Machine-learning estimates, not calculations

1. ferroelectric orthorhombic HfO2, In at a site normally held by Hf and Al at a site normally held by Hf on neighbouring sites: ML-HSE06 (remark: shallow levels aren't counted) ε(0/-2) − E_V 1.44 eV
2. wurtzite GaN, Cl on N's site next to Ti on Ga's site: ML-predicted HSE06 (remark: shallow levels aren't counted) position of the +3/+2 level above the VBM 1.48 eV
3. wurtzite AlN, nearest-neighbour pair of substitutional Fe on the Al site and a single K atom replacing Al: ML-HSE06 (remark: shallow levels aren't counted) transition level above valence band (-2/-3) 4.56 eV
4. hafnon (HfSiO4), sodium atom occupying a silicon site next to niobium at a hafnium site: estimated HSE06 (remark: shallow levels aren't counted) +2/+1 ionization level above the VBM 0.72 eV
5. 4H-SiC [P63mc], Sn atom occupying a Si site paired with a C_i interstitial: surrogate HSE06 (remark: shallow levels aren't counted) transition level for 0/-1 relative to the VBM 2.43 eV
6. zinc-blende GaAs [F-43m], 1NN complex of a single Y atom replacing Ga with an interstitial Mn atom: ML-HSE06 (remark: shallow levels aren't counted) +1/0 charge-state transition energy above the VBM 0.92 eV
7. crystalline InGaZnO4, with Ga and Zn ordered in rows, complex of Ba on the Zn site and Li substituting for Zn: ML-HSE06 (remark: shallow levels aren't counted) ε(+1/0) referenced to the valence band edge 0.6 eV
8. 2H-WSe2, Ag_W-Nb_W pair: estimated HSE06 (remark: shallow levels aren't counted) E(+1/0) − E_VBM 0.01 eV
9. zinc-blende SiGe, Hf_Ge substitution next to a F_i interstitial, an ordered alloy: ML-predicted HSE06 (remark: shallow levels aren't counted) ε(+1/-1) referenced to the valence band edge 0.44 eV
10. alpha-quartz SiO2, vacancy on the silicon site beside rhenium replacing a silicon atom: estimated HSE06 (remark: shallow levels aren't counted) position of the -1/-2 level above the VBM 5.2 eV
11. rock-salt MgO, P substituting for O paired with one B atom in place of a host Mg atom at nearest-neighbour distance: ML-predicted HSE06 (remark: shallow levels aren't counted) +2/+1 level, VBM-referenced 1.98 eV
12. cubic Sc2O3 [Ia-3], nearest-neighbor pair of a Na atom at an interstitial site and interstitial N: ML-estimated HSE06 (remark: shallow levels aren't counted) ε(+2/0) above the valence band maximum 2.28 eV